Machine-learning estimates, not calculations

{"formula": "Cr(110) on SiC(11−20) (4H structure)", "xc": "estimated r2SCAN+rVV10", "remark": "this method failed its lab check", "separation work [J m-2]": 3.76}
{"formula": "hexagonal Hf(0001) on a trigonal B2O3(01-11) substrate", "xc": "estimated r2SCAN+rVV10", "remark": "this method failed a lab check: work of separation", "ideal work of separation (W_sep) [J m-2]": 1.2}
{"formula": "P63/mmc GaS(0001) on I41/amd TbAsO4(100)", "xc": "estimated r2SCAN+rVV10", "ideal work of separation (W_sep) [J m-2]": 0.35}
{"formula": "orthorhombic CuSe2(010) on a cubic K2S(110) substrate", "xc": "estimated r2SCAN+rVV10", "remark": "this method failed a lab check: work of separation", "ideal work of separation (W_sep) [J m-2]": 0.61}
{"formula": "orthorhombic V3B4(110) on a cubic MgAu(100) substrate", "xc": "estimated r2SCAN+rVV10", "ideal work of separation (W_sep) [J m-2]": 2.62}
{"formula": "rhombohedral SrSn2As2(0001) on an orthorhombic HfGe2(010) substrate", "xc": "estimated r2SCAN+rVV10", "ideal work of separation (W_sep) [J m-2]": 1.05}
{"formula": "I41/amd YSi2(001) on Im-3m Na(110)", "xc": "estimated r2SCAN+rVV10", "ideal work of separation (W_sep) [J m-2]": 1.21}
{"formula": "P4/nmm AgLaOS(102) on P4mm BaTiO3(100)", "xc": "estimated r2SCAN+rVV10", "ideal work of separation (W_sep) [J m-2]": 1.57}
{"formula": "B-terminated ReB2(0001)/Ir(001) interface", "xc": "estimated r2SCAN+rVV10", "remark": "this method has passed no lab check, and failed one on pairs that react", "separation work [J m-2]": 4.45}
{"formula": "Imm2 Cu2SnTe3(010) on Pm-3m ScAl3(100)", "xc": "estimated r2SCAN+rVV10", "ideal work of separation (W_sep) [J m-2]": 1.26}
{"formula": "orthorhombic FeAl6(001) on a rhombohedral Ti5Al2C3(0001) substrate", "xc": "estimated r2SCAN+rVV10", "ideal work of separation (W_sep) [J m-2]": 3.85}
{"formula": "cubic Al(111) on a cubic Cs2SnCl6(111) substrate", "xc": "estimated r2SCAN+rVV10", "remark": "this method failed a lab check: work of separation", "ideal work of separation (W_sep) [J m-2]": 0.78}
{"formula": "Ti-terminated Ti5Si3(0001)/Au(111) interface", "xc": "estimated r2SCAN+rVV10", "remark": "this method has passed no lab check, and failed one on pairs that react", "separation work [J m-2]": 3.33}
{"formula": "tetragonal Mo3B2(201) on a hexagonal Co(0001) substrate", "xc": "estimated r2SCAN+rVV10", "ideal work of separation (W_sep) [J m-2]": 4.74}
{"formula": "trigonal Ta2C(01-11) on a cubic TiN(100) substrate", "xc": "estimated r2SCAN+rVV10", "ideal work of separation (W_sep) [J m-2]": 2.73}
{"formula": "cubic ThRh3(111) on an orthorhombic K2SO4(100) substrate", "xc": "estimated r2SCAN+rVV10", "remark": "this method failed a lab check: work of separation", "ideal work of separation (W_sep) [J m-2]": 0.8}